Ac(111) [Fm-3m]/GaP(110) [F-43m] interface by ML-r2SCAN+rVV10 with HSE06 band edges (remark: this method failed a lab check) → electron barrier 1.16 eV
barium strontium tin oxide (BaSr2Sn3O9) (#5), (10-3) slab by ML-r²SCAN → surface energy 1.33 J/m2
Ba2CdPb intermetallic (#216) by ML-r²SCAN → bulk modulus 25.8 GPa
interface between Hf2Si and InGaAs2(110) by ML-r2SCAN with HSE06 band edges (remark: this method failed a lab check) → electron barrier -0.16 eV
interface between CaAg and InP(100) by ML-r²SCAN → interface energy -1.11 J/m²
Li2AlBi (Fm-3m) by ML-r2SCAN+rVV10 → shear modulus 20.1 GPa
RbI(110) [Fm-3m] on an Y3TaO7(100) [C2221] substrate, fit 3 by ML-r2SCAN+rVV10 with HSE06 band edges → valence offset (film less substrate) 0.48 eV
AgCdF3 (Pnma) by ML-r²SCAN → static permittivity 10.7
titanium palladium aluminum boride (TiPd2AlB8) (#191) by ML-r²SCAN → predicted band gap 0.00 eV
Mg3SbP (#129) by ML-r2SCAN+rVV10 → hole mass 0.50 m_e
interface between Zr3Ir and Si(110), with segregated Zn by ML-r2SCAN with HSE06 band edges (remark: this method failed a lab check) → electron barrier 0.34 eV
amorphous Co52Ge48 oxide by ML-r²SCAN (remark: a learned potential made the glass) → static dielectric constant 9.5
amorphous SiO2/HfO2 gate stack with 10.9×10¹⁴ cations/cm² in its AlO_x dipole layer by ML-r²SCAN (remark: a learned potential made the glass; this method failed a lab check; the HfO2 is largely crystalline) → threshold shift 0.200 V
SrSc16Cd2Hg2Te16Pd (#63) by ML-r²SCAN → energy of formation -1.23 eV/atom
Re(0001)/NaCl(110) (rock salt type) stack by ML-r2SCAN+rVV10 (remark: this method failed a lab check) → work of separation 0.60 J/m²
FeCuSn2Pb2F12 (#71) by ML-r2SCAN+U and HSE06 → static permittivity 24.1